Output of a DFT surrogate for materials that may not exist (not simulated directly)

ML-DFT (PBEsol) run on YCu4 (space group Imma, orthorhombic) finished: formation energy from the elements = -0.2 eV/atom
ML-r2SCAN meta-GGA run on WTc2As12 (space group C2/c, monoclinic), (101) surface plane finished: electron work function = 4.9 eV
ML-r2SCAN+rVV10 run on single-layer PtSe2 supported on NiSi2 (111) finished: Wad (unrelaxed) = 0.7 J m-2
ML-r2SCAN and r2SCAN+rVV10 run on Sr2CaAs2 (space group I222, orthorhombic) finished: clamped-ion dielectric permittivity ε(∞) = 7.3